Li4PuCo2B2O10 in P-1, No. 2 by ML-r2SCAN+U and HSE06 → electronic permittivity 3.81
Sr2GeBaS5 in P-1 by ML-DFT (r2SCAN) → electronic permittivity 4.69